Estimated by a model fitted to DFT

HfSiO4 in I41/amd, Ag migration by the interstitial mechanism, zircon-type, charge -1 by ML-predicted r²SCAN => migration barrier 0.22 eV
In2O3 in Ia-3, Cr migration by the interstitial mechanism, bixbyite, charge +1 by ML-estimated r²SCAN => migration barrier 0.87 eV